Estimated by a model fitted to DFT

formula  system  method  binding energy (positive if they attract) (Lu_Hf(0) + Sc_Hf(0) → Lu_Hf–Sc_Hf(0)) [eV]
polar orthorhombic HfO2  Lu_Hf-Sc_Hf complex  ML-estimated HSE06  0.83